Estimates, from a fitted model

For each compound: ML-estimated band gap E_g [electron-volts]; ML-estimated static dielectric constant; ML-estimated Young's modulus [GPa]
Co₀.₉₆Cu₀.₀₄O is 2.65, 15.4, 165
Ti₀.₉₅Ge₀.₀₅S₂ is 0.73, 99, 67
Cs₂F₆NaV is 3.32, 6.9, 51
PrBO₃ is 5.76, 14.0, 140
Pb0.78Sr0.22Se is 0.73, 110, 65
BaZrSe₁.₀₅S₁.₉₅ is 1.64, 60, 78
Ga0.56Hg0.44Sb0.9Te0.1 is 0.32, 23.2, 64
HoTlTe₂ is 0.98, 21.9, 50